# Approximate values from a learned model for materials that may not exist (not calculations)

compound & method & remark & work of separation [J/m²] \\
\hline
Ir(001) on Si-ended RuSi(111) (caesium chloride structure) & ML-r2SCAN+rVV10 & this method failed a lab check & 4.55 \\
MoSi$_{2}$(001)–Ni(001) interface & ML-r2SCAN+rVV10 & this method failed a lab check & 4.74 \\
Pd$_{2}$Si(0001)–Ni(001) interface & ML-r2SCAN+rVV10 & this method failed a lab check & 3.56 \\
Ta(110) on LaOCl(001) (matlockite structure) & ML-r2SCAN+rVV10 & this method failed a lab check & 0.66 \\
ZrN(110)–Pb(001) interface & ML-r2SCAN+rVV10 & this method failed a lab check & 1.71 \\
Sr(111) on LaAlO3(10−14) (rhombohedral perovskite structure) & ML-r2SCAN+rVV10 & this method failed a lab check & 1.02 \\
HfN(001)–Zn(0001) interface & ML-r2SCAN+rVV10 & this method failed a lab check & 1.84 \\
VSi-terminated V$_{3}$Si(001)–Fe(110) interface & ML-r2SCAN+rVV10 & this method failed a lab check & 4.51 \\
LiYF$_{4}$(101)–Ba(110) interface & ML-r2SCAN+rVV10 & this method failed a lab check & 0.53 \\
PbWO$_{4}$(101)–Sc(0001) interface & ML-r2SCAN+rVV10 & this method failed a lab check & 2.66 \\
Zn(0001) on Na2O(111) (antifluorite structure) & ML-r2SCAN+rVV10 & this method failed a lab check & 0.62 \\
Sr-terminated SrZrO$_{3}$(101)–Sr(001) interface & ML-r2SCAN+rVV10 & this method failed a lab check & 0.88 \\
W(110) on Li3PO4(010) (lithiophosphate structure) & ML-r2SCAN+rVV10 & this method failed a lab check & 0.74 \\
S-terminated Ti$_{2}$SC(0001)–Tl(0001) interface & ML-r2SCAN+rVV10 & this method failed a lab check & 1.13 \\
W$_{2}$C(101)–Ta(110) interface & ML-r2SCAN+rVV10 & this method failed a lab check & 5.05 \\
CoAl(110) on Sn-ended CaSnO3(010) (orthorhombic perovskite structure) & ML-r2SCAN+rVV10 & this method failed a lab check & 2.24 \\